(-111) WYCa5O7F5 surface in #1, from the bulk band edges; ML-DFT-HSE06; ionization potential: 7.04 eV